Q: What does ML-r²SCAN give for amorphous Y78Ti20Co2 oxide (remark: a learned potential made the glass)?
A: The static dielectric constant is 20.

Task: estimate the ML-r²SCAN result for amorphous B91W9 oxide (remark: a learned potential made the glass).
Answer: static dielectric constant 4.2